Surrogate-model predictions

Within ML-predicted r²SCAN+rVV10, a hexagonal Mg(10-11)/tetragonal Nb5Te4(110) junction is found to have an ideal work of separation of 0.93 J m⁻².

Within ML-predicted r²SCAN+rVV10, Pm-3m TmTl(111) on R-3m NiCl2(0001) (remark: this method failed a lab check: work of separation) is found to have an ideal work of separation of 0.99 J m⁻².

Within ML-predicted r²SCAN+rVV10, the W-terminated WC(0001)/Pb(111) interface (remark: this method has passed no lab check, and failed one on pairs that react) is found to have an ideal work of separation of 2.6 J m⁻².

a tetragonal FePt(100)/rhombohedral RbDyO2(10-11) junction was studied in ML-predicted r²SCAN+rVV10 (remark: this method failed a lab check: work of separation), where its ideal work of separation equals 0.64 J m⁻².

Within ML-predicted r²SCAN+rVV10, a face-centered cubic Al(110)/hexagonal Ti3Se4(10-10) junction is found to have an ideal work of separation of 1.33 J m⁻².

Within ML-predicted r²SCAN+rVV10, an orthorhombic BaCO3(001)/tetragonal SrWO4(101) junction is found to have an ideal work of separation of 0.93 J m⁻².

the B-terminated TaB2(0001)/K(110) interface was studied in ML-predicted r²SCAN+rVV10 (remark: this method has passed no lab check, and failed one on pairs that react), where its ideal work of separation equals 1.44 J m⁻².

Within ML-predicted r²SCAN+rVV10, an orthorhombic NbB(001)/cubic MgPd(110) junction is found to have an ideal work of separation of 3.12 J m⁻².

Within ML-predicted r²SCAN+rVV10, P-3m1 ZrTe2(0001) on Pm-3m FeNi3(110) is found to have an ideal work of separation of 1.76 J m⁻².

a L12 ScRh3(111)/foordite SnNb2O6(100) junction was studied in ML-predicted r²SCAN+rVV10 (remark: this method failed a lab check: work of separation), where its ideal work of separation equals 1.74 J m⁻².

Immm V3B4(001) on Pm-3n V3Si(100) was studied in ML-predicted r²SCAN+rVV10, where its ideal work of separation equals 5.03 J m⁻².

Within ML-predicted r²SCAN+rVV10, an orthorhombic FeB(110)/CuAu-I-type MnPt(001) junction is found to have an ideal work of separation of 4.17 J m⁻².

a Chevrel-phase Mo3Te4(01-12)/tetragonal La2O2Te(101) junction was studied in ML-predicted r²SCAN+rVV10 (remark: this method failed a lab check: work of separation), where its ideal work of separation equals 0.46 J m⁻².

Within ML-predicted r²SCAN+rVV10, a MgCu2-type ZrW2(100)/TaN(10-10) [P-6m2] junction is found to have an ideal work of separation of 3.31 J m⁻².

a tetragonal TiGa3(001)/3C-Ag(100) junction was studied in ML-predicted r²SCAN+rVV10, where its ideal work of separation equals 2.18 J m⁻².

Fd-3m ZrMo2(110) on Pm-3m ErMg(110) was studied in ML-predicted r²SCAN+rVV10, where its ideal work of separation equals 3.38 J m⁻².

a cubic Nb3Ge(100)/rhombohedral BaGeF6(01-12) junction was studied in ML-predicted r²SCAN+rVV10 (remark: this method failed a lab check: work of separation), where its ideal work of separation equals 1.13 J m⁻².

Within ML-predicted r²SCAN+rVV10, a CaCu5-type YCo5(0001)/orthorhombic InOF(100) junction (remark: this method failed a lab check: work of separation) is found to have an ideal work of separation of 2.43 J m⁻².

a cubic TiCoSb(110)/cubic RbI(110) junction was studied in ML-predicted r²SCAN+rVV10, where its ideal work of separation equals 0.65 J m⁻².

P21/m V2O5(001) on Pnnm OsAs2(010) was studied in ML-predicted r²SCAN+rVV10, where its ideal work of separation equals 0.79 J m⁻².

Within ML-predicted r²SCAN+rVV10, the Li-terminated LiAlO2(101)/Mg(0001) interface (remark: this method failed a lab check: a work of adhesion's change between two substrates) is found to have an ideal work of separation of 0.59 J m⁻².

Within ML-predicted r²SCAN+rVV10, P63mc AlN(10-10) on P21/c Ba2TiO4(001) is found to have an ideal work of separation of 1.22 J m⁻².

Within ML-predicted r²SCAN+rVV10, a B2 TmTl(111)/anti-K2NiF4-type Ca4P2O(101) junction (remark: this method failed a lab check: work of separation) is found to have an ideal work of separation of 1.35 J m⁻².

Within ML-predicted r²SCAN+rVV10, a tetragonal TaAs(103)/NiAs-type RhTe(10-11) junction is found to have an ideal work of separation of 1.83 J m⁻².

a rhombohedral perovskite LaCuO3(01-12)/hexagonal Zr(0001) junction was studied in ML-predicted r²SCAN+rVV10, where its ideal work of separation equals 8.82 J m⁻².

Within ML-predicted r²SCAN+rVV10, a cubic TiC(100)/NaCl-type PaN(111) junction is found to have an ideal work of separation of 3.48 J m⁻².

Within ML-predicted r²SCAN+rVV10, Fm-3m Co(110) on R-3m RbHoS2(10-14) (remark: this method failed a lab check: work of separation) is found to have an ideal work of separation of 1.45 J m⁻².

Within ML-predicted r²SCAN+rVV10, a CsCl-type ErMg(111)/cubic Fe4N(100) junction is found to have an ideal work of separation of 3.11 J m⁻².

a bct In(110)/trigonal CaMg2Sb2(0001) junction was studied in ML-predicted r²SCAN+rVV10 (remark: this method failed a lab check: work of separation), where its ideal work of separation equals 0.68 J m⁻².

Within ML-predicted r²SCAN+rVV10, a tetragonal MnF2(100)/chalcopyrite CaGeN2(110) junction is found to have an ideal work of separation of 1.11 J m⁻².

Within ML-predicted r²SCAN+rVV10, a cubic MgAg(110)/cubic CoSi2(110) junction is found to have an ideal work of separation of 2.33 J m⁻².

Within ML-predicted r²SCAN+rVV10, a B2 NdZn(110)/CrB-type TaB(001) junction is found to have an ideal work of separation of 3.17 J m⁻².